# Surrogate-model predictions for possibly hypothetical materials

Q: What does ML-r²SCAN+rVV10 with HSE06 band edges give for an Ag(111) (Fm-3m) contact on InN(11-20) (P6_3mc) (remark: this method failed a lab check)?
A: The barrier height Φ_Bn is -0.57 eV.

Q: What does ML-r²SCAN+rVV10 with HSE06 band edges give for a TiN(100) (Fm-3m) contact on KYS2(10-14) (R-3m) (remark: this method failed a lab check)?
A: The barrier height Φ_Bn is 0.56 eV.